Surrogate-model predictions

ML-estimated r2SCAN+rVV10 predicts that Ba$_{3}$SnO(110) [Pm-3m] grown on Er(0001) [P6$_{3}$/mmc] has a work of separation W$_{sep}$ of 0.95 J/m².
ML-estimated r2SCAN+rVV10 predicts that CdS(10-10) [P6$_{3}$mc] grown on LaOF(101) [P4/nmm] has a work of separation W$_{sep}$ of 0.9 J/m².